Estimates from a network trained on simulations for possibly hypothetical materials

ML-HSE06 + SOC predicts that the junction between In₀.₃₁₂₅Al₀.₆₈₇₅As₀.₄₃₇₅Sb₀.₅₆₂₅ and AlAs₀.₅Sb₀.₅ on InP(110) (remark: this method failed a lab check) has a ΔE_v (first layer relative to the second layer) of 0.37 eV.
ML-HSE06 + SOC gives the junction between Ge and Ge on Si(001) (remark: this method failed a lab check) a ΔE_v (first layer relative to the second layer) of 0.00 eV.
ML-HSE06 + SOC gives the junction between In₀.₈₇₅Ga₀.₁₂₅As and In₀.₂₅Al₀.₇₅Sb on GaSb(001) (remark: this method failed a lab check) a ΔE_v (first layer relative to the second layer) of -0.34 eV.
ML-HSE06 + SOC predicts that the junction between In₀.₁₂₅Al₀.₆₈₇₅Ga₀.₁₈₇₅As₀.₅₆₂₅P₀.₄₃₇₅ and Al₀.₁₂₅Ga₀.₈₇₅As₀.₇₅P₀.₂₅ on GaAs(001) (remark: this method failed a lab check) has a ΔE_v (first layer relative to the second layer) of -0.42 eV.